Estimated by a model fitted to DFT

4H-SiC, Ti substituting for Si paired with Zn on the Si site by ML-predicted HSE06 (remark: shallow levels aren't counted) → 0/-1 thermodynamic level (from VBM) 0.41 eV
polar orthorhombic HfO2 (space group Pca21), Al on Hf's site next to Cu on Hf's site by estimated HSE06 (remark: shallow levels aren't counted) → -3/-4 charge-state transition energy above the VBM 3.09 eV
θ-Al2O3, substitutional Sb on the Al sublattice paired with a Cl_i interstitial by ML-estimated HSE06 (remark: shallow levels aren't counted) → E(+1/0) − E_VBM 4.21 eV
InGaZnO4 (space group P2/m), Al at a site normally held by Ga in the first coordination shell of the Li_In substitutional defect, an ordered alloy by ML-estimated HSE06 → complex binding energy, Al_Ga(0) + Li_In(-2) → Al_Ga–Li_In(-2) 0.02 eV
wurtzite GaN, Na_Ga-Na_i complex by estimated HSE06 → binding energy (Fermi level at the valence band's top) 0.48 eV
α-quartz SiO2, Ca substituting for Si next to a single B atom replacing Si by ML-predicted HSE06 (remark: shallow levels aren't counted) → transition level above valence band (-1/-2) 3.53 eV
monoclinic ZrO2, lanthanum at a zirconium site next to selenium substituting for oxygen by ML-estimated HSE06 → charge-conserving binding energy for La_Zr(-1) + Se_O(0) → La_Zr–Se_O(-1) 0.32 eV
rutile GeO2 (space group P42/mnm), H_i-Li_i pair by ML-estimated HSE06 (remark: shallow levels aren't counted) → transition level below conduction band (+2/0) 0.13 eV
diamond cubic Si (space group Fd-3m), substitutional Bi on the Si site paired with Mn occupying one Si site at nearest-neighbour distance by estimated HSE06 → stabilization energy of the pair in Bi_Si(+1) + Mn_Si(0) → Bi_Si–Mn_Si(+1) 0.43 eV
wurtzite AlN, Mo_Al-V_N complex by ML-HSE06 (remark: shallow levels aren't counted) → transition level above valence band (+3/+2) 1.2 eV
beta-Ga2O3, O at an interstitial site directly beside the Ba-on-Ga substitution by ML-estimated HSE06 (remark: shallow levels aren't counted) → transition level above valence band (+1/0) 1.09 eV
beta-Si3N4 (space group P63/m), C on Si's site next to Cd on Si's site by estimated HSE06 → pair binding energy for a Fermi level at the valence band's top 1.36 eV
HfZrO4 (space group Pc), tantalum on the hafnium site beside lithium at a zirconium site, an ordered alloy by estimated HSE06 → energy released by the reaction Li_Zr(0) + Ta_Hf(+1) → Li_Zr–Ta_Hf(+1) 0.31 eV
bixbyite In2O3, nearest-neighbour configuration of the Ni_i defect and the Zn-on-In substitution by ML-predicted HSE06 → binding energy when E_F lies at the host's own trapped hole's level 0.35 eV
wurtzite ZnO, Ga on the O site next to P on the O site by ML-estimated HSE06 (remark: shallow levels aren't counted) → transition level above valence band (0/-2) 2.43 eV
InP, interstitial H carrying total charge -1, zinc-blende by surrogate r2SCAN → hopping barrier for long-range diffusion 1.11 eV